monoclinic Sc₂HfO₅ (C2/c)
functional: ML-r2SCAN meta-GGA
bulk modulus K: 177 GPa

monoclinic Na₄MgGe₂Se₆ (C2), (001)-oriented surface, from the bulk band edges
functional: ML-HSE06 hybrid DFT
ionization energy: 4.28 eV

amorphous germanium zinc oxynitride (Zn/(Ge+Zn) = 0.46, N/(N+O) = 0.24)
functional: ML-r2SCAN meta-GGA
remark: a learned potential made the glass
energy of formation (E_form): -1.64 eV/atom

orthorhombic Sr₂Co₉NiIrRh₉ (Pmmm)
functional: ML-r2SCAN meta-GGA
free-carrier plasma frequency: 3.72 eV

Zn₀.₃₁₂₅Cd₀.₆₈₇₅Se/AlSb heterojunction (substrate: InP(110))
functional: ML-HSE06+SOC
remark: this method failed a lab check
electron barrier from Zn₀.₃₁₂₅Cd₀.₆₈₇₅Se into AlSb: 0.77 eV

monoclinic SrLaAgS₃ (P2₁/m)
functional: ML-r2SCAN+rVV10
mh*: 1.27 m_0

β-Al₁.₂₅Ga₀.₇₅O₃/β-Al₀.₅Ga₁.₅O₃ heterojunction (substrate: β-Al₀.₇₅Ga₁.₂₅O₃(001))
functional: an ML model of a dielectric-dependent hybrid+SOC
remark: this method failed a lab check
electron barrier from β-Al₁.₂₅Ga₀.₇₅O₃ into β-Al₀.₅Ga₁.₅O₃: -0.77 eV

AlNbCrO7 (C2/m)
functional: ML-r2SCAN+rVV10
estimated VBM–CBM gap: 2.18 eV

amorphous Al0.9Si0.1O1.55 on monolayer WS2
functional: ML-r2SCAN with hybrid band edges
remark: a learned potential made the glass; this method failed a lab check
CBO (barrier for electrons): 1.84 eV

TiO₂(100) [P4₂/mnm] covered by tetragonal BiOI(001)
functional: ML-r2SCAN+rVV10 with HSE06 band edges
hole barrier from BiOI into TiO₂: 1.40 eV

orthorhombic CuP₂Se (Pbca), point defect I_{Se}
functional: ML-DD-RSH-CAM
remark: further charges may be stable
(+/0) CTL above the VBM: 0.63 eV

trigonal SrAl₄Ti₅N₁₀ (P3m1)
functional: ML-r2SCAN meta-GGA
bulk modulus K: 219 GPa

film of Ag(111) on MgWO₄(010) (wolframite type)
functional: ML-r2SCAN+rVV10
remark: this method failed a lab check
reversible work per unit area to separate the interface into two free surfaces: 0.54 J m-2

tetragonal Na₂ZnGeS₄ (I4̄)
functional: ML-r2SCANh
ΔHf: -1.01 eV/atom

amorphous As₀.₁₇Sb₀.₂₅Te₀.₅Se₀.₀₈
functional: ML-r2SCAN+rVV10
remark: a learned potential made the glass
Young's modulus: 20.5 GPa

amorphous Ge₀.₀₇As₀.₁₅Sb₀.₁₇S₀.₆₁
functional: ML-r2SCAN+D3
remark: a learned potential made the glass
energy of formation (E_form): -0.17 eV/atom

amorphous Ga80Si11Fe9 oxynitride with 50% N
functional: ML-r2SCAN+rVV10
remark: a learned potential made the glass
Young's modulus: 138 GPa

Ba4Ca2Mg4AlAu (P2/m)
functional: ML-r2SCAN meta-GGA
ΔHf: -0.19 eV/atom

LaScO₃/SrHfO₃ heterojunction (substrate: CaZr₀.₇₅Ti₀.₂₅O₃(001))
functional: an ML model of a dielectric-dependent hybrid+SOC
remark: this method failed a lab check
electron barrier from LaScO₃ into SrHfO₃: -0.40 eV

tetragonal Sr₂NiN₂ (I4/mmm), (101)-oriented surface, from the bulk band edges
functional: ML-HSE06 hybrid DFT
ionization energy: 2.62 eV

NbS₂/1L-GaSe contact
functional: ML-r2SCAN+rVV10
unrelaxed interfacial cleavage energy: 0.27 J m-2

monoclinic Ba₇CaCuAu₂ (C2/m), (001)-oriented surface
functional: ML-r2SCAN+rVV10
WF: 2.54 eV

monoclinic Ag₂In₂SeS₃ (C2), (001)-oriented surface
functional: ML-r2SCAN meta-GGA
specific surface energy: 0.42 J m-2

Fe5Mn7 (Cmmm), (201) surface
functional: ML-RPBE
Ead of O using RPBE: -1.17 eV

Si(001) with a TiPdGe overlayer, with segregated Bi
functional: ML-r2SCAN meta-GGA
γ_int: 0.93 J m-2

monoclinic La₈ZnCuO₁₄ (C2/m)
functional: ML-r2SCAN meta-GGA
ε(0): 26.5

tetragonal Ni₇P₂Te (I4/mmm)
functional: ML-HSE06 hybrid DFT
estimated VBM–CBM gap: 0.00 eV

trigonal Sr₅Bi₂Se₂S₆ (P3̄m1), (0001)-oriented surface
functional: ML-r2SCAN+rVV10
ionization energy: 6.48 eV

InGa7As8 (F-43m), Mg on Ga's site
functional: ML-r2SCAN with HSE06 band edges
remark: further charges may be stable
(0/-) CTL above the VBM: 0.03 eV

amorphous S49Ta13Se19Te19
functional: ML-r2SCAN+rVV10
remark: a learned potential made the glass
formation energy relative to the pure elements: -0.27 eV/atom

rhombohedral Al₂WN₄ (R3̄)
functional: ML-HSE06 hybrid DFT
high-frequency dielectric constant ε∞: 4.80

triclinic Cs₃RbTa₄Cl₁₆O₄ (P1̄)
functional: ML-r2SCAN, quasi-harmonic to first order
average linear CTE at 300 K (r2SCAN): 28.8 ×10⁻⁶ K⁻¹